These calculated values have been blurred a little, so none is exact

Within approximate r2SCAN, mobile interstitial Ge in the 0 charge state in WSe2 (bulk 2H, unpaired electrons: 2) (remark: r2SCAN's barrier changed by -0.14 eV from the smaller supercell to the larger, so it may not be converged in the cell's size; If the spin changes on the way, to 0 unpaired electrons, the barrier in r2SCAN could be as low as 0.63 eV; If the spin changes on the way, to 0 unpaired electrons, the barrier in HSE06 could be as low as 0.56 eV) is found to have a diffusion barrier (within the (0 0 1) plane) of 0.72 eV.